# Predictions of a model fitted to DFT for possibly hypothetical materials

With ML-RPBE, we obtain for the (100) surface of tetragonal BaMgAlGe₂ (I4̄m2) a vacuum work function of 3.40 eV.

Calculations on the (100) surface of tetragonal ThAsS (P4/nmm) with ML-DFT-r2SCAN yield a vacuum work function of 3.36 eV.

Calculations on the (212̄) surface of monoclinic Sr₃Mg₉Pd₁₂Ru₄ (P2/c) with ML-DFT-r2SCAN yield a vacuum work function of 3.68 eV.

With ML-DFT-r2SCAN, we obtain for the (101) surface of tetragonal IrZn₂Al₆ (P4/mbm) a vacuum work function of 4.24 eV.

With ML-r2SCAN+rVV10, we obtain for the (110) surface of tetragonal ZrTe₄ (P4/mcc) a vacuum work function of 4.55 eV.

With ML-DFT-r2SCAN, we obtain for the (213̄0) surface of hexagonal ScNbFe₂SiRu (P6₃mc) a vacuum work function of 3.85 eV.

Calculations on the (001) surface of orthorhombic FeRh₂Cu (Pmma) with ML-DFT-r2SCAN yield a vacuum work function of 4.75 eV.

With ML-DFT (LDA), we obtain for the (101) surface of tetragonal Sc₅Si₄ (P4₁2₁2) a vacuum work function of 4.20 eV.

With ML-r2SCAN+rVV10, we obtain for the (130) surface of orthorhombic MnAuSe₂ (Ibam) a vacuum work function of 5.59 eV.

With ML-DFT-r2SCAN, we obtain for the (0001) surface of Ga2B3 (P-3m1) a vacuum work function of 4.44 eV.

Calculations on the (112) surface of tetragonal Be₃Si₂Ru₂ (I4₁/a) with ML-DFT-r2SCAN yield a vacuum work function of 4.69 eV.

With ML-DFT-PBEsol, we obtain for the (114) surface of orthorhombic CsRuIrGeAs (Imm2) a vacuum work function of 2.73 eV.